Surrogate-model predictions

## hafnon, HfSiO4, substitutional B on the Hf sublattice paired with a H atom at an interstitial site
surrogate HSE06 results
remark: shallow levels aren't counted
+2/+1 level, VBM-referenced: 0.2 eV

## corundum (Al2O3), La on Al's site next to Lu on Al's site
ML-estimated HSE06 results
remark: shallow levels aren't counted
ε(+1/0) referenced to the valence band edge: 0.94 eV

## cubic BN, complex of Ca at a B site and Na in place of one B atom
estimated HSE06 results
remark: shallow levels aren't counted
transition level above valence band (-1/-2): 2.54 eV

## silicon, defect pair of vanadium at a substitutional site and Ge at a substitutional site
estimated HSE06 results
remark: shallow levels aren't counted
transition level above valence band (+1/0): 0.62 eV

## C [Fd-3m], Ag on C's site next to interstitial Co
surrogate HSE06 results
remark: shallow levels aren't counted
transition level above valence band (+1/0): 0.82 eV

## HfO2 [Pca21], one K atom in an interstitial position as a nearest neighbour of O at an interstitial site
surrogate HSE06 results
remark: shallow levels aren't counted
(+1/-1) level measured from the valence band maximum: 2.07 eV

## hexagonal La2O3, interstitial Cl next to interstitial Co
surrogate HSE06 results
remark: shallow levels aren't counted
-1/-2 level, VBM-referenced: 4.8 eV

## HfZrO4 [Pc], As on Hf's site next to Ge on Hf's site, an ordered alloy
estimated HSE06 results
remark: shallow levels aren't counted
transition level above valence band (-1/-3): 4.32 eV

## zinc-blende GaSb, Ge on the Ga sublattice immediately neighbouring a single Zr atom replacing Ga
ML-predicted HSE06 results
remark: shallow levels aren't counted
ε(+2/0) − E_V: 0.73 eV

## monoclinic ZrO2 [P21/c], nearest-neighbour configuration of the N interstitial and one N atom in an interstitial position
ML-HSE06 results
remark: shallow levels aren't counted
ε(+2/0) − E_V: 2.37 eV

## zircon, ZrSiO4, first-neighbour pair formed by Be at a site normally held by Zr and Ni at a site normally held by Si
ML-estimated HSE06 results
remark: shallow levels aren't counted
-2/-3 level relative to the VBM: 2.85 eV

## 4H-SiC, Cu_i-O_i pair
estimated HSE06 results
remark: shallow levels aren't counted
transition level above valence band (+1/-1): 2.14 eV

## InGaZnO4 [P2/m], Be-on-Ga substitution immediately neighbouring a single Zr atom replacing Zn, an ordered alloy
estimated HSE06 results
remark: shallow levels aren't counted
ε(+2/+1) above the valence band maximum: 0.07 eV

## antiferrodistortive SrTiO3, B on Ti's site next to Hf on Ti's site
estimated HSE06 results
remark: shallow levels aren't counted
(0/-1) level measured from the valence band maximum: 0.64 eV

## wurtzite AlN [P63mc], first-neighbour pair formed by one Sb atom in place of a host Al atom and an interstitial N atom
surrogate HSE06 results
remark: shallow levels aren't counted
+1/-1 level, VBM-referenced: 3.66 eV

## zinc-blende InP, nearest-neighbor pair of molybdenum replacing an indium atom and gallium in place of one phosphorus atom
estimated HSE06 results
remark: shallow levels aren't counted
transition level above valence band (0/-1): 1.13 eV

## β-Si3N4, interstitial C atom as a nearest neighbour of a single B atom replacing Si
surrogate HSE06 results
remark: shallow levels aren't counted
-2/-3 ionization level above the VBM: 4.69 eV

## wurtzite BeO, complex of a Ca atom occupying a Be site and substitutional Mo on the Be sublattice
ML-predicted HSE06 results
remark: shallow levels aren't counted
E(-1/-2) − E_VBM: 8.21 eV

## zinc-blende SiGe [F-43m], Sb_Si substitutional defect and a single Pd atom replacing Ge side by side, an ordered alloy
ML-HSE06 results
remark: shallow levels aren't counted
thermodynamic charge transition level (0/-1) from the valence band: 0.65 eV

## rutile GeO2, interstitial Ni beside P on the Ge site
ML-predicted HSE06 results
remark: shallow levels aren't counted
0/-1 ionization level above the VBM: 3.43 eV

## rhombohedral perovskite LaAlO3, nearest-neighbour pair of the Co_i defect and Cd at a site normally held by Al
surrogate HSE06 results
remark: shallow levels aren't counted
transition level above valence band (0/-1): 4.47 eV

## 2H-WSe2, Cl occupying one Se site directly beside C on the Se sublattice
ML-predicted HSE06 results
remark: shallow levels aren't counted
thermodynamic 0/-1 level above the valence band: 0.76 eV

## beta-Ga2O3, C substituting for O paired with a single P atom replacing Ga at nearest-neighbour distance
estimated HSE06 results
remark: shallow levels aren't counted
+1/0 charge-state transition energy above the VBM: 2.87 eV

## zinc-blende GaAs, F occupying one As site in the first coordination shell of the O-on-As substitution
ML-predicted HSE06 results
remark: shallow levels aren't counted
+3/+1 ionization level above the VBM: 0.28 eV

## alpha-quartz SiO2, N substituting for O paired with an Y_Si substitution
ML-HSE06 results
remark: shallow levels aren't counted
E(+3/+2) − E_VBM: 0.46 eV

## bixbyite In2O3, Y in place of one In atom paired with a Cr atom at an interstitial site
ML-predicted HSE06 results
remark: shallow levels aren't counted
location of ε(+3/+2) above the valence band edge: 1.36 eV

## wurtzite ZnO, C on O's site next to interstitial H
ML-estimated HSE06 results
remark: shallow levels aren't counted
ε(+5/+3) referenced to the valence band edge: 0.02 eV

## zinc-blende BAs, Be on B's site next to Li on B's site
surrogate HSE06 results
remark: shallow levels aren't counted
transition level for -2/-3 relative to the VBM: 1.51 eV

## wurtzite GaN, nearest-neighbor pair of a K interstitial and C substituting for N
estimated HSE06 results
remark: shallow levels aren't counted
location of ε(+1/0) above the valence band edge: 0.38 eV

## periclase (MgO), C_i defect and one Ga atom in place of a host Mg atom side by side
surrogate HSE06 results
remark: shallow levels aren't counted
ε(0/-1) − E_V: 4.57 eV

## bulk 2H-MoS2, 1NN complex of Zn on the Mo sublattice with Be at a site normally held by Mo
ML-predicted HSE06 results
remark: shallow levels aren't counted
energy of the 0/-1 transition above the valence band top: 0.28 eV

## bulk 2H-WS2, Sn on the W sublattice adjacent to the Sn-on-W substitution
estimated HSE06 results
remark: shallow levels aren't counted
-2/-3 thermodynamic level (from VBM): 1.25 eV